These calculated values have been blurred a little, so none is exact

Crystal & Space group & System & Method & Remark & Result \\
\hline
zinc-blende GaSb & - & gallium-vacancy-assisted migration of gallium-site indium, -3 charge state & approximate r2SCAN & - & migration barrier (in all three dimensions) 1.73 eV \\
CaF2 & Fm-3m & Si migration by the vacancy mechanism, fluorite-type, on Ca's site, paired with a vacancy of Ca, charge 0 & approximate HSE06 & - & migration barrier (in all three dimensions) 1.69 eV \\
Ge & Fd-3m & Hf migration by the interstitial mechanism, diamond-cubic, charge +2, unpaired electrons: 2 & approximate r2SCAN & - & migration barrier (in all three dimensions) 0.97 eV \\
θ-Al$_{2}$O$_{3}$ & - & arsenic hopping between interstitial positions, -1 charge state & approximate r2SCAN & - & migration barrier (along [0 1 0]) 0.58 eV \\
LaAlO3 & R-3c & C migration by the interstitial mechanism, rhombohedral, charge +4 & approximate HSE06 & - & migration barrier (within the (0 0 1) plane) 1.85 eV \\
ZnTe & F-43m & Br migration by the interstitial mechanism, zinc-blende, charge -1 & approximate r2SCAN & - & migration barrier (in all three dimensions) 1.34 eV \\
wurtzite GaN & - & gallium-vacancy-assisted migration of gallium-site zinc, -4 charge state & approximate r2SCAN & The guest and the vacancy have formal charges of one sign, so they may repel, and be kept together only by the definition & migration barrier (within the (0 0 1) plane) 1.88 eV \\
zinc-blende InP & - & aluminum hopping between interstitial positions, +1 charge state & approximate r2SCAN & - & migration barrier (in all three dimensions) 0.86 eV \\
TaC & Fm-3m & Au migration by the vacancy mechanism, rock-salt, on Ta's site, paired with a vacancy of Ta & approximate r2SCAN & - & migration barrier (in all three dimensions) 4.29 eV \\
diamond-cubic Si & - & ruthenium hopping between interstitial positions, neutral, unpaired electrons: 2 & approximate r2SCAN & By the program's test, r2SCAN's top is a crossing of two electronic states, and not a smooth saddle & migration barrier (in all three dimensions) 1.01 eV \\
zinc-blende BN & - & boron-vacancy-assisted migration of boron-site indium, -3 charge state & approximate r2SCAN & - & migration barrier (in all three dimensions) 3.64 eV \\